Machine-learning estimates, not calculations

4H-SiC, Co interstitial adjacent to substitutional Ag on the Si site | ML-predicted HSE06 (remark: shallow levels aren't counted) | ε(+1/0) referenced to the valence band edge 0.49 eV
α-Al2O3, nearest-neighbour configuration of one C atom in an interstitial position and the C_Al substitutional defect | ML-HSE06 (remark: shallow levels aren't counted) | ε(-3/-5) referenced to the valence band edge 7.42 eV
monoclinic HfO2 (P21/c), Hf_O-Na_i pair | estimated HSE06 | binding energy (attraction positive) for Hf_O(+6) + Na_i(+1) → Hf_O–Na_i(+7) -0.94 eV
monoclinic ZrO2, Ba on the Zr sublattice next to S at a site normally held by O | surrogate HSE06 (remark: shallow levels aren't counted) | transition level above valence band (+4/+2) 1.66 eV